Approximate values from a learned model for materials that may not exist

Task: estimate the ML-r2SCAN+rVV10 result for the SrMoO3(110)–Ni(111) interface (remark: this method failed a lab check).
Answer: work of separation 2.06 J/m²

Q: What does ML-r2SCAN+rVV10 give for Ge10H8Au2O3 (Cc)?
A: The electron effective mass is 0.62 electron masses.

Q: What does ML-r2SCAN give for Ce3NiSb3As3 (C2/m)?
A: The predicted band gap is 0.00 eV.

Task: estimate the ML-r2SCAN result for a (110)-oriented surface of Fe2Si (Fd-3m).
Answer: work function 4.41 eV